ZrH–SiGe(110) interface | ML-r²SCAN | interface energy: -0.2 J/m²
Nb2Se(001) on a CaAgP(10-10) substrate | ML-r2SCAN+rVV10 with HSE06 band edges (remark: this method failed a lab check) | electron barrier: 0.2 eV
Lu2PdAl(210) surface (Fm-3m, cubic) | ML-r²SCAN | work function: 3.4 eV
EuPdZn(210) surface (Pnma, orthorhombic) | ML-r²SCAN | work function: 3.2 eV